Machine-learning estimates, not calculations

We ran surrogate r²SCAN+rVV10 on hexagonal InGaO3(11-20) on a half-Heusler LiAlSi(100) substrate and found that its work of separation is 2.9 J/m².
We ran surrogate r²SCAN+rVV10 on tetragonal Mn2Au(110) on a tetragonal Mo5Si3(101) substrate and found that its work of separation is 3.2 J/m².
When NaCl-type NaH(100) on a pyrite-type RuTe2(100) substrate is calculated with surrogate r²SCAN+rVV10, the work of separation is 0.4 J/m².
When orthorhombic Cu3Sn(001) on a NaCl-type TbTe(100) substrate is calculated with surrogate r²SCAN+rVV10, the work of separation is 1.1 J/m².
When cubic PtSn2(110) on a tetragonal CuAu(001) substrate is calculated with surrogate r²SCAN+rVV10, the work of separation is 2.3 J/m².
We ran surrogate r²SCAN+rVV10 on tetragonal Ba2CaWO6(001) on a cubic MgSe(100) substrate and found that its work of separation is 0.8 J/m².
When α-Ta(110) on a rhombohedral Bi2Te2Se(0001) substrate is calculated with surrogate r²SCAN+rVV10 (remark: this method failed a lab check: work of separation), the work of separation is 2.4 J/m².
We ran surrogate r²SCAN+rVV10 on P63/mmc Ti2AlC(0001) on R3c BiAlO3(11-20) (remark: this method failed a lab check: work of separation) and found that its work of separation is 4.4 J/m².
We ran surrogate r²SCAN+rVV10 on hexagonal YB2(10-11) on a tetragonal Mn2Au(110) substrate and found that its work of separation is 2.4 J/m².
We ran surrogate r²SCAN+rVV10 on Fd-3m YNi2(110) on Fm-3m Tl2PtCl6(110) (remark: this method failed a lab check: work of separation) and found that its work of separation is 2.3 J/m².
When the Pb-terminated tetragonal perovskite-structured PbTiO3(100)–Os(0001) interface is calculated with surrogate r²SCAN+rVV10 (remark: this method failed a lab check: a work of adhesion's change between two substrates), the work of separation is 1.1 J/m².
When cubic YH2(110) on an orthorhombic Sr2Ge(100) substrate is calculated with surrogate r²SCAN+rVV10 (remark: this method failed a lab check: work of separation), the work of separation is 1.3 J/m².